{"formula": "LaAsO4", "sg": "Pm", "xc": "ML-DFT-r2SCAN", "formation energy from the elements [eV per atom]": -2.56}